These calculated values have been blurred a little, so none is exact.

The short answer is that the approximate r2SCAN+rVV10 with HSE06 band edges conduction band lineup (Mg(OH)2 measured from SnS2) for Mg(OH)2 on SnS2 (remark: unreliable, as it has next to no gap) is 3.68 eV.
The p-SBH that approximate r2SCAN with HSE06 band edges assigns to the 6H-SiC(000-1)/Ti5Si3 interface (remark: this method failed its lab check) is 1.3 eV.
For antisite nitrogen on the boron sublattice complexed with aluminum incorporated on the boron sublattice in h-boron nitride (remark: N_B(+2) may not be converged), we find the approximate r2SCAN meta-GGA association energy (isolated defects minus complex) for (Al_B–N_B)[+2] from Al_B[0] + N_B[+2] to be about 0.93 eV.
We consider Mg on Si's site next to P on Si's site in beta-Si3N4 (P63/m), for which the approximate HSE06 hybrid DFT association energy (isolated defects minus complex) for EF = Ev + Eg/2 is about 1.34 eV.
The approximate dielectric-dependent hybrid with spin–orbit coupling functional places the valence band lineup (La0.5Bi0.5LuO3 measured from BaZr0.5Sn0.5O3) for the interface of La0.5Bi0.5LuO3 with BaZr0.5Sn0.5O3 on LaLuO3(001) at 1.26 eV.
We consider the interface between Cr3Ru and a-HfO2 (remark: a learned potential made the glass), for which the approximate r2SCAN meta-GGA unrelaxed work of separation is 2.59 J/m^2.
[approximate r2SCAN meta-GGA] The association energy (isolated defects minus complex) for (C_As–V_B)[-2] from C_As[-1] + V_B[-1] for a boron vacancy complexed with carbon incorporated on the arsenic sublattice in cubic boron monoarsenide (F-43m, #216) is about -0.3 eV.
Approximate r2SCAN (VASP, relaxed, k points: 4) puts the segregation energy with respect to a bulk site for silicon contacted by amorphous Ti0.50Si0.50 (sample 5) with B in place of Si at site 1 of plane 5 (4 neighboring Si atoms) at -0.56 eV.
According to approximate r2SCAN meta-GGA, the site-energy difference ΔE (In0.25Ga0.75As interior − GaAs interior) for Sn replacing Ga or In at the interface of In0.25Ga0.75As grown on GaAs(001) (1.56×10¹⁴ per cm²) equals about -0.19 eV.
Property: association energy (isolated defects minus complex) for neutral pair from neutral constituents; system: tin incorporated on the gallium sublattice complexed with fluorine incorporated on the oxygen sublattice in indium gallium zinc oxide (P2/m, #10, an ordered alloy); approximate HSE06 hybrid DFT value: about -0.2 eV.
In the approximate HSE06 hybrid DFT description of F migration by the vacancy mechanism in LaAlO3 (R-3c, rhombohedral, on O's site, paired with a vacancy of O, charge +3) (remark: The guest and the vacancy have formal charges of one sign, so they may repel, and be kept together only by the definition), the energy barrier for three-dimensional migration is 0.28 eV.
